| Compound | Symmetry | Case | Method | Result |
|---|---|---|---|---|
| monoclinic CsCaVS4 | No. 11 | - | ML-r²SCAN+rVV10 shifted to the HSE06 gap | estimated onset above band gap 0.230 eV |
| tetragonal CuPN2 | No. 119 | - | ML-r2SCAN | electron density of states mass 0.78 m_e |
| orthorhombic CsErMgTe3 | No. 19 | at 300 kelvin | ML-r²SCAN+rVV10 | isochoric heat capacity 1.08 MJ/(m³ K) |
| rhombohedral Mg5Zr5Zn5Rh | No. 166 | - | ML-r2SCAN | rms Fermi velocity 3.11 ×10⁵ m/s |